According to ML-r2SCAN+rVV10, TiSi2(010) [Cmcm] on a tetragonal NbP(101) substrate (remark: this method failed a lab check) has a work of separation of 3.1 J/m².
At the ML-r2SCAN+rVV10 level, P4/nmm CaHCl(001) on I-42d CuBS2(101) (remark: this method failed a lab check) shows a work of separation of 0.3 J/m².